# Values estimated by a neural network for materials that may not exist (not first-principles results)

[ML-r2SCAN+rVV10] rhombohedral Ag2CdIn2Sn (space group No. 160): formation energy from the elements = 0.0 eV per atom